Neural-network predictions for known or invented materials.

Fd-3m LiGa(111) on P31c Si3N4(10-10) by ML-r2SCAN+rVV10 (remark: this method failed a lab check) -> work of separation 2.3 J/m²
W(110) (Pm-3n)/CdSe(10-10) (P6₃mc) by ML-r2SCAN+rVV10 (remark: this method failed a lab check) -> work of separation 2.2 J/m²
CuAl(001) (C2/m)/ScNi₂(111) (Fd-3m) by ML-r2SCAN+rVV10 (remark: this method failed a lab check) -> work of separation 4.0 J/m²
Im-3m Na(110) on P6322 BaAl2O4(0001) by ML-r2SCAN+rVV10 (remark: this method failed a lab check) -> work of separation 1.1 J/m²
TiRu(100) (Pm-3m)/Cu₂HgGeS₄(001) (I-42m) by ML-r2SCAN+rVV10 (remark: this method failed a lab check) -> work of separation 3.4 J/m²
InVO₄(010) (Cmcm)/TaRu(101) (P4/mmm) by ML-r2SCAN+rVV10 (remark: this method failed a lab check) -> work of separation 3.0 J/m²
Fdd2 Y3Ge5(011) on R-3m AgScO2(01-12) by ML-r2SCAN+rVV10 (remark: this method failed a lab check) -> work of separation 1.4 J/m²
Pm-3m RuAl(110) on I4/mmm ZrAl3(001), fit 2 by ML-r2SCAN+rVV10 (remark: this method failed a lab check) -> work of separation 4.4 J/m²
Fm-3m Au(111) on P63/mmc Hf(0001), fit 2 by ML-r2SCAN+rVV10 (remark: this method failed a lab check) -> work of separation 4.0 J/m²
Fm-3m NaCl(110) on P3221 SiO2(01-11) by ML-r2SCAN+rVV10 (remark: this method failed a lab check) -> work of separation 0.9 J/m²
R-3m NaHF2(11-20) on P-4m2 InGaAs2(100) [zincblende (110)] by ML-r2SCAN+rVV10 (remark: this method failed a lab check) -> work of separation 0.4 J/m²
CaAg(010) (Cmcm)/LaSF(001) (P4/nmm) by ML-r2SCAN+rVV10 (remark: this method failed a lab check) -> work of separation 1.0 J/m²
NaHoS₂(10-14) (R-3m)/ZrO₂(110) (Fm-3m) by ML-r2SCAN+rVV10 (remark: this method failed a lab check) -> work of separation 1.2 J/m²
MoS₂(0001) (R3m)/ZrSe₂(0001) (P-3m1) by ML-r2SCAN+rVV10 (remark: this method failed a lab check) -> work of separation 0.3 J/m²
CuCrO₂(1-102) (R-3m)/MgWO₄(010) (P2/c) by ML-r2SCAN+rVV10 (remark: this method failed a lab check) -> work of separation 1.2 J/m²
R3c BiFeO3(11-20) on Pm-3m SrTiO3(100) by ML-r2SCAN+rVV10 (remark: this method failed a lab check) -> work of separation 1.9 J/m²
Pbca PdS2(001) on Fm-3m Ba2MgWO6(111) by ML-r2SCAN+rVV10 (remark: this method failed a lab check) -> work of separation 0.5 J/m²
MgAl₂Se₄(0001) (R-3m)/BAs(111)A (F-43m), fit 3 by ML-r2SCAN+rVV10 (remark: this method failed a lab check) -> work of separation 0.3 J/m²
MoP(10-10) (P-6m2)/MgCl₂(0001) (P-3m1) by ML-r2SCAN+rVV10 (remark: this method failed a lab check) -> work of separation 0.2 J/m²
W₅Si₃(110) (I4/mcm)/ZnGeN₂(010) (Pna2₁) by ML-r2SCAN+rVV10 (remark: this method failed a lab check) -> work of separation 2.9 J/m²
Pm-3m YZn(100) on Cmmm Nb5B6(010) by ML-r2SCAN+rVV10 (remark: this method failed a lab check) -> work of separation 3.9 J/m²
Fm-3m PtIn2(111) on Pbam PbZrO3(011) by ML-r2SCAN+rVV10 (remark: this method failed a lab check) -> work of separation 0.9 J/m²
BiOI(001) (P4/nmm)/WSi₂(001) (I4/mmm) by ML-r2SCAN+rVV10 (remark: this method failed a lab check) -> work of separation 0.4 J/m²
LaCuO₃(11-20) (R-3c)/SrIn₂P₂(0001) (P6₃/mmc) by ML-r2SCAN+rVV10 (remark: this method failed a lab check) -> work of separation 2.7 J/m²
MgF₂(110) (P4₂/mnm)/Cu₂GeTe₃(101) (Imm2) by ML-r2SCAN+rVV10 (remark: this method failed a lab check) -> work of separation 0.4 J/m²
MgO₂H₂(0001) (P-3m1)/NbC(100) (Fm-3m) by ML-r2SCAN+rVV10 (remark: this method failed a lab check) -> work of separation 0.5 J/m²
MgAl₂O₄(100) (Fd-3m)/ZrSiS(001) (P4/nmm) by ML-r2SCAN+rVV10 (remark: this method failed a lab check) -> work of separation 1.3 J/m²
Im-3m Na(100) on Pnma GeSe(100) by ML-r2SCAN+rVV10 (remark: this method failed a lab check) -> work of separation 0.7 J/m²
MgO(100) (Fm-3m)/PtTe₂(0001) (P-3m1) by ML-r2SCAN+rVV10 (remark: this method failed a lab check) -> work of separation 0.4 J/m²
Pnma Ni3B(011) on P42/nmc HfO2(001), fit 2 by ML-r2SCAN+rVV10 (remark: this method failed a lab check) -> work of separation 1.6 J/m²
CdS(11-20) (P6₃mc)/RbTmO₂(0001) (R-3m) by ML-r2SCAN+rVV10 (remark: this method failed a lab check) -> work of separation 0.3 J/m²
HoNiSb(110) (F-43m)/Ho(10-10) (P6₃/mmc) by ML-r2SCAN+rVV10 (remark: this method failed a lab check) -> work of separation 2.5 J/m²